Machine-learning estimates, not calculations

crystal, symmetry, system, method, remark, result
bulk 2H-MoS2, -, Cl_i defect and an interstitial Be atom on neighbouring sites, surrogate HSE06, shallow levels aren't counted, ε(+2/+1) above the valence band maximum 0.17 eV
zircon (ZrSiO4), -, Sn_Si-Te_O pair, estimated HSE06, -, binding energy (attraction positive) for Sn_Si(-1) + Te_O(0) → Sn_Si–Te_O(-1) 0.73 eV
polar orthorhombic HfO2, -, nearest-neighbor pair of a Na atom occupying a Hf site and substitutional Mo on the Hf sublattice, estimated HSE06, -, binding energy (positive if they attract) (Mo_Hf(+2) + Na_Hf(-3) → Mo_Hf–Na_Hf(-1)) 1.45 eV
alpha-Al2O3, R-3c, Fe on Al's site next to P on O's site, ML-estimated HSE06, -, defect-pair binding energy for Fe_Al(0) + P_O(0) → Fe_Al–P_O(0) 1.24 eV
α-quartz SiO2, -, substitutional Cu on the Si sublattice beside C at a Si site, ML-estimated HSE06, shallow levels aren't counted, +1/0 transition level relative to the CBM (downward) 6.95 eV
bixbyite In2O3, -, Ga on the In site next to a missing In atom, ML-estimated HSE06, shallow levels aren't counted, +1/0 charge-state transition energy above the VBM 0.94 eV
diamond cubic Si, Fd-3m, Cr atom at an interstitial site next to interstitial Fe, ML-HSE06, shallow levels aren't counted, location of ε(+2/+1) above the valence band edge 0.43 eV
monoclinic ZrO2, -, complex of C in place of one O atom and a Fe_Zr substitution, ML-HSE06, shallow levels aren't counted, transition level above valence band (-3/-4) 4.2 eV
cassiterite (SnO2), -, iron replacing a tin atom next to substitutional tantalum on the tin sublattice, estimated HSE06, -, neutral-state association energy 0.21 eV
wurtzite GaN, -, nearest-neighbour pair of a single Al atom replacing Ga and Na substituting for Ga, ML-estimated HSE06, -, "energy lowering upon pairing, Al_Ga(0) + Na_Ga(+1) → Al_Ga–Na_Ga(+1) 0.09 eV"
InGaZnO4, P2/m, "nearest-neighbour pair of W substituting for Ga and Hf occupying one Zn site, an ordered alloy", surrogate HSE06, -, binding energy (positive if they attract) (Fermi level at the conduction band's bottom) -0.3 eV
rutile GeO2, -, K_Ge substitution next to a Cr interstitial, ML-estimated HSE06, -, binding energy with the Fermi level at mid-gap 3.27 eV